Estimated by a model fitted to DFT

A Cl–F defect pair (Cl_As–F_As) in zinc-blende gallium arsenide was studied in surrogate DFT-HSE06, where its binding energy (positive if they attract) (between neutral defects) equals 1.32 eV.